# Approximate values from a learned model for known or invented materials

(110)-oriented Ta₃Li surface (Pm3̄n) by ML-DFT-r2SCAN => specific surface energy 2.1 J m-2
amorphous boron silicon phosphorus oxide (Si/(B+Si+P) = 0.35, P/(B+Si+P) = 0.2) by ML-r2SCAN+rVV10 (remark: a learned potential made the glass) => elastic modulus 44 GPa
amorphous Si72Sn18Na10 oxide by ML-r2SCAN+rVV10 (remark: a learned potential made the glass) => energy of formation from the elements -2.7 eV atom⁻¹
Ni3B on Si(111) by ML-DFT-r2SCAN => interface energy per unit area -0.1 J m-2